Surrogate-model predictions

[surrogate HSE06] theta-Al2O3 (C2/m), nearest-neighbour configuration of W at a site normally held by Al and a single Mg atom replacing Al (remark: shallow levels aren't counted): location of ε(+1/0) above the valence band edge = 3.23 eV
[estimated HSE06] HfO2 (Pca21), substitutional Lu on the Hf site and one La atom in place of a host Hf atom on neighbouring sites (remark: shallow levels aren't counted): 0/-2 charge-state transition energy above the VBM = 1.09 eV
[ML-estimated HSE06] diamond cubic Si (Fd-3m), Na atom at an interstitial site beside N substituting for Si: binding energy (positive if they attract) (between neutral defects) = 1.38 eV
[ML-estimated HSE06] 3C-SiC (F-43m), substitutional zinc on the silicon sublattice next to interstitial nickel (remark: shallow levels aren't counted): position of the +1/0 level above the VBM = 0.04 eV